Predictions of a model fitted to DFT for possibly hypothetical materials (not first-principles results).

CuGaCO6 (space group P-31c); ML-r²SCAN+U; enthalpy of formation -1.18 eV per atom